Values estimated by a neural network:

When triclinic MnV(PS₄)₂F₂ [P1̄] is calculated with ML-r2SCAN+U, the mh is 3.3 mₑ. When orthorhombic Be₅Sb₂Te₄ [C222₁] is calculated with ML-r2SCAN+rVV10 and PBEsol, the electronic contribution to the dielectric constant is 9.9. We ran ML-DFT-r2SCAN on Rb2Ag3 [Immm] and found that its electron-phonon resistivity at 300 K is 16.7 micro-ohm cm. We ran ML-DFT-r2SCAN on the neutral manganese vacancy in cubic MnRhLiZn [F4̄3m] (in the manganese-rich limit) and found that its formation energy E_f is 1.16 eV. We ran ML-DFT-HSE06 on hexagonal Fr₂NaFe(CN)₆ [P6̄c2] and found that its electronic contribution to the dielectric constant is 2.48. When an aluminum-on-magnesium antisite in triclinic Mg₃Al₂In₄Se₁₂ [P1] is calculated with ML-r2SCAN+rVV10 with HSE06 band edges (remark: further charges may be stable), the (+/0) charge transition level above the VBM is 2.36 eV. We ran ML-DFT-r2SCAN on YNbRhIr [F-43m] and found that its E_f is -0.50 eV/atom. We ran ML-r2SCAN+rVV10 on amorphous Al55Hf29Cu11Ba5 oxide (remark: a learned potential made the glass) and found that its formation energy is -3.25 eV/atom. We ran ML-DFT-r2SCAN on Be3Sb on amorphous HfO2 with 2 O/nm² between them (remark: a learned potential made the glass) and found that its work of separation W_sep without relaxation is 3.09 J m⁻². We ran ML-DFT-r2SCAN on monoclinic La₂Ga₂Si₂Sn₃Au₆ [C2] (remark: without LO-TO splitting) and found that its maximum zone-center phonon frequency (no LO-TO splitting) is 320 1/cm. We ran ML-r2SCAN+rVV10 on the (10-11) surface of Mn5Bi3Au [P-3m1] and found that its γ_surf is 0.75 J m⁻². We ran ML-DFT-r2SCAN on triclinic Tb₂GeAu₂O₆ [P1] and found that its E_f is -2.28 eV/atom.